# Surrogate-model predictions for possibly hypothetical materials

Within ML-HSE06 + spin-orbit coupling, the MgTe–Hg0.375Cd0.625S0.25Te0.75 heterointerface on a (001) CdTe substrate (remark: this method failed a lab check) is found to have a band offset CBM(Hg0.375Cd0.625S0.25Te0.75) − CBM(MgTe) of -1.6 eV.

Within ML-HSE06 + spin-orbit coupling, the Al0.1875Ga0.8125As–In0.5Al0.5As0.875Sb0.125 heterointerface on a (001) InP substrate (remark: this method failed a lab check) is found to have a band offset CBM(In0.5Al0.5As0.875Sb0.125) − CBM(Al0.1875Ga0.8125As) of 0.1 eV.

Within ML-HSE06 + spin-orbit coupling, InP/Al0.75Ga0.25As0.0625Sb0.9375 on In0.75Al0.25As(001) (remark: this method failed a lab check) is found to have a band offset CBM(Al0.75Ga0.25As0.0625Sb0.9375) − CBM(InP) of 0.8 eV.

the In0.1875Ga0.8125As0.6875Sb0.3125–In0.6875Al0.3125As0.5P0.5 heterointerface on a (001) InP substrate was studied in ML-HSE06 + spin-orbit coupling (remark: this method failed a lab check), where its band offset CBM(In0.6875Al0.3125As0.5P0.5) − CBM(In0.1875Ga0.8125As0.6875Sb0.3125) equals 0.3 eV.